PbY$_{2}$ZrO$_{6}$ (C2) by ML-r²SCAN shifted to the HSE06 gap => predicted optical absorption onset relative to E$_{g}$ 0.227 eV
Sr$_{2}$Fe$_{2}$GeO$_{7}$ (P2$_{1}$) by ML-r²SCAN+U shifted to the HSE06 gap => predicted optical absorption onset relative to E$_{g}$ 0.056 eV
Li$_{3}$MgH$_{4}$ (Cmcm) by ML-r²SCAN shifted to the HSE06 gap => predicted optical absorption onset relative to E$_{g}$ 0.508 eV
C$_{12}$H$_{18}$N$_{6}$O (C2/c) by ML-r²SCAN+rVV10 shifted to the HSE06 gap => predicted optical absorption onset relative to E$_{g}$ 0.056 eV
Rb$_{4}$ZnAs$_{2}$ (R-3m) by ML-r²SCAN+rVV10 shifted to the HSE06 gap => predicted optical absorption onset relative to E$_{g}$ 0.876 eV
CaCd$_{7}$Te$_{16}$ (R-3) by ML-r²SCAN+rVV10 shifted to the HSE06 gap => predicted optical absorption onset relative to E$_{g}$ 0.195 eV
RbAlS$_{2}$ (C2/c) by ML-r²SCAN+rVV10 shifted to the HSE06 gap => predicted optical absorption onset relative to E$_{g}$ 0.501 eV
Mn2CrSn2H12Se (Cmc21) by ML-r²SCAN+U shifted to the HSE06 gap => predicted optical absorption onset relative to E$_{g}$ 0.157 eV